{"formula": "Fm-3m gold(111) on a Fm-3m manganese selenide (100) substrate", "xc": "ML-r2SCAN+rVV10 with HSE06 band edges", "remark": "this method failed a lab check", "electron Schottky barrier [eV]": 1.52}
{"formula": "amorphous Si13S8Se79", "xc": "ML-r2SCAN+D3", "remark": "a learned potential made the glass", "estimated bandgap without tail states [eV]": 1.83}
{"formula": "WNdN3", "sg": "Pca2_1, No. 29", "case": "(012) face", "xc": "ML-r²SCAN", "remark": "4f levels left out", "ionisation energy [eV]": 4.97}
{"formula": "InS", "sg": "Pnnm, No. 58", "case": "Ru_In", "xc": "an ML model of the study of a defect (r2SCAN, against HSE06's band edges)", "remark": "further charges may be stable", "defect formation enthalpy at mid-gap EF under the growth conditions most favourable to the defect [eV]": 2.54}
{"formula": "CuKHg2F8", "sg": "I-4", "xc": "ML-r²SCAN", "hole effective mass mp* [mₑ]": 13.5}
{"formula": "Nb2ZrRbO3N3", "sg": "C2/m, No. 12", "case": "(001) face", "xc": "ML-r2SCAN+rVV10", "ionisation energy [eV]": 3.05}
{"formula": "crystalline Nb3Cr/a-Al2O3, interfacial oxygen 7 nm⁻²", "xc": "ML-r²SCAN", "remark": "a learned potential made the glass", "work of adhesion Wad for rigid separation [J/m2]": 1.95}
{"formula": "Tc2U", "sg": "P6_3/mmc, No. 194", "xc": "ML-r²SCAN", "heat of formation [eV atom⁻¹]": -0.10}